About these data: all values are estimated by a machine-learned model of the named method and are neither calculated nor measured. Some random noise has been added.

System: an extra Mo atom between lattice sites trapped by the vacancy-centred Mg4V cluster in diamond cubic Si; functional: estimated HSE06 hybrid DFT; interstitial binding energy (relative to the existing neutral cluster and a distant neutral interstitial, positive if bound): 2.50 eV.
As for Ti(0001) deposited over H at an areal density of 2.6 nm^-2 on FeB-type TiB(210) (remark: this method has passed no lab check, and failed one on pairs that react), the interfacial work of separation with estimated r2SCAN+rVV10 comes out at 4.4 J/m2.
The estimated HSE06 hybrid DFT prediction for the pair binding energy (neutral pair from neutral constituents, > 0 is attractive) of As on N's site next to interstitial Mn in wurtzite AlN (P63mc) is 1.1 eV.
In the case of Bi on Ge(111) with one H atom in an interstitial position at the interface (remark: an idealized interface), the segregation energy from estimated r2SCAN meta-GGA is about -0.64 eV.
As for the Ru(0001)/matlockite-type BiOCl(001) boundary decorated with B impurities at 1.1e15 cm⁻² (remark: not checked against measurements), the relaxed adhesion energy (work per area to split the interface, minimized over which surface keeps the impurity) with estimated r2SCAN meta-GGA comes out at 0.0 J/m2.
In this work, the complex binding energy (neutral pair from neutral constituents, positive means attraction) for Br on O's site next to Hf on Al's site in theta-Al2O3 (C2/m) at the estimated HSE06 hybrid DFT level is 0.1 eV.
The interfacial segregation energy (energy at the preferred interface site, taking the semiconductor interior as zero) for Ga on a host lattice site where LaGe meets Si(100) (remark: an idealized interface), according to estimated r2SCAN meta-GGA, is -1.2 eV.
The entry for the complex formed by the Ru interstitial and a S-on-P substitution in 3C-gallium(III) phosphide records the estimated HSE06 hybrid DFT binding energy of the complex for neutral defects (isolated defects minus complex) as 0.1 eV.
The estimated r2SCAN meta-GGA functional places the solute segregation energy (energy with the dopant at its preferred interface site less that with it in the semiconductor) for substitutional Si on the Ge site at the junction of Ti3Rh5 (relaxed from COD 1523696) and Ge(100) (remark: an idealized interface) at about -0.44 eV.
The predicted total association energy (energy released when the vacancy and all dopants come together, all species neutral) for a complex of one vacancy and two Zn and one N on adjoining lattice sites in diamond-cubic germanium, using estimated HSE06 hybrid DFT, is 3.8 eV.
According to estimated r2SCAN meta-GGA, the segregation energy (final minus initial energy as the dopant leaves the semiconductor interior for the best interface site) for interstitial Ti at the interface of Si3Ge(001) with an overlayer of Al2O3 (remark: an idealized interface; a learned potential made the glass) equals -1.9 eV.
What does estimated r2SCAN meta-GGA give for the segregation energy per dopant atom of substitutional Se on the Si site at the junction of Pt3In (relaxed from COD 9009698) and Si(110) (remark: an idealized interface)? -1.9 eV.
Estimated E_bind for neutral pair from neutral constituents (isolated defects minus complex) for a complex of vanadium at an interstitial site and O at an interstitial site in zinc-blende Si0.5Ge0.5 (F-43m, cubic, ordered mixed crystal) (estimated HSE06 hybrid DFT): 0.6 eV.
If you need the solute segregation energy (energy with the dopant at its preferred interface site less that with it in the semiconductor) for substitutional Al on the Si site at the junction of HfN and Si(100) (remark: an idealized interface), estimated r2SCAN meta-GGA gives about -1.4 eV.
Result for interstitial B next to interstitial W in diamond-cubic Ge (Fd-3m), estimated HSE06 hybrid DFT level, E_bind (neutral pair from neutral constituents, isolated defects minus complex): about 1.9 eV.
At the estimated r2SCAN+rVV10 level, the interfacial work of separation for an overlayer of In(101) on rock salt-type VN(001) with N impurities at 9.0e14 cm⁻² at the buried interface (remark: this method has passed no lab check, and failed one on pairs that react) is 1.1 J/m2.
